Machine-learning estimates, not calculations

With surrogate r²SCAN+rVV10, we obtain for Sr (001) bonded to Ti-terminated CaTiO3 (010) (remark: this method failed a lab check: a work of adhesion's change between two substrates) a work of separation of 1.73 J/m².